# Predictions of a model fitted to DFT for materials that may not exist

## R-3m PdCoO2(0001) on R-3c LaAlO3(0001), fit 3
ML-r2SCAN+rVV10 results
interface dipole potential step ΔV: 0.82 eV

## orthorhombic RbO(001) on a chalcopyrite MgGeAs2(110) substrate
ML-r2SCAN+rVV10 results
interface dipole potential step ΔV: -2.78 eV